Estimated by a model fitted to DFT

Q: What does surrogate r²SCAN+rVV10 give for Ti(0001) (P63/mmc) on top of PdCoO2(0001) (R-3m)?
A: The work of separation is 7.82 J/m².